Rough figures, taken from calculations and perturbed at random.

Question: For F on O's site next to a vacancy of O in HfO2 (Pca21), what is the double donor level (+2/+1) below Ec in approximate DFT-HSE06? Answer: 2.24 eV.
For the transition level (+1/-2) below Ec for the N_O–V_Zn complex in InGaZnO₄ (P2/m, #10, ordered alloy structure) (remark: the host may rearrange around N_O–v_Zn(+1); N_O–v_Zn can rearrange into a lower defect), the approximate DFT-HSE06 value is 0.41 eV.
The predicted double donor level (+2/+1) below Ec for the La_Hf–Si_Hf complex in HfZrO₄ (Pc, #7, ordered alloy structure) (remark: the host may rearrange around La_Hf–Si_Hf(+1); the host may rearrange around La_Hf–Si_Hf(+2)), using approximate DFT-HSE06, is 5.61 eV.
System: the S_O–Hᵢ complex in monoclinic HfO₂ (P2₁/c, #14) (remark: a level of S_O–H_i may be missing); functional: approximate DFT-HSE06; transition level (+1/-1) below Ec: 1.19 eV.
Approximate DFT-HSE06 | the Si_Hf–Ti_Hf complex in monoclinic HfO₂ (remark: the host may rearrange around Si_Hf–Ti_Hf(+2)) | double donor level (+2/+1) below Ec | about 5.08 eV
With approximate DFT-HSE06, the double donor level (+2/+1) below Ec for the V_O–V_O complex in C-type Y₂O₃ is 1.49 eV.
The approximate DFT-HSE06 data give the acceptor level (0/-1) below Ec for the Ca_Al–Ga_Al complex in alpha-Al₂O₃ (R3̄c, #167) as 7.2 eV.
Using approximate DFT-HSE06, we find that the transition level (-3/-4) below Ec for the Si_Al–Ti_Al complex in alpha-Al₂O₃ is -0.45 eV.
What does approximate DFT-HSE06 give for the transition level (-2/-4) below Ec of the Ca_Zr–Sr_Zr complex in monoclinic ZrO₂ (P2₁/c, #14) (remark: the host may rearrange around Ca_Zr–Sr_Zr(-2))? about 2.65 eV.
Checked the approximate DFT-HSE06 double donor level (+2/+1) below Ec for the Ca_Hf–Ti_Hf complex in monoclinic HfO₂ (P2₁/c, #14) (remark: the host may rearrange around Ca_Hf–Ti_Hf(+2); the host may rearrange around Ca_Hf–Ti_Hf(+1)) and got 5.43 eV.
Approximate DFT-HSE06 predicts the transition level (+1/-1) below Ec for As on Ge's site next to Si on Ge's site in rutile GeO2 (P42/mnm) to be 0.17 eV.
Question: For Al on Ge's site next to In on Ge's site in diamond-cubic Ge (Fd-3m), what is the acceptor level (0/-1) below Ec in approximate DFT-HSE06? Answer: 0.67 eV.
The entry for the F_O–V_O complex in ZrSiO₄ (I4₁/amd, #141) records the approximate DFT-HSE06 transition level (+1/-1) below Ec as 1.00 eV.
Approximate DFT-HSE06 transition level (+4/+3) below Ec for the Ga_Zr–N_O complex in m-ZrO₂: about 4.4 eV.
The double acceptor level (-1/-2) below Ec for Mg on Al's site next to a vacancy of Al in wurtzite AlN (P63mc) (remark: Mg_Al–v_Al can rearrange into a lower defect), according to approximate DFT-HSE06, is about 3.5 eV.
The approximate DFT-HSE06 functional places the transition level (+1/-1) below Ec for Mg on Hf's site next to Ta on Hf's site in HfO2 (Pca21) (remark: the host may rearrange around Mg_Hf–Ta_Hf(+1)) at about 4.59 eV.
In the case of the Al_Hf–Si_Hf complex in m-HfO₂ (remark: the host may rearrange around Al_Hf–Si_Hf(+1); the host may rearrange around Al_Hf–Si_Hf(+2)), the double donor level (+2/+1) below Ec from approximate DFT-HSE06 is 5.24 eV.
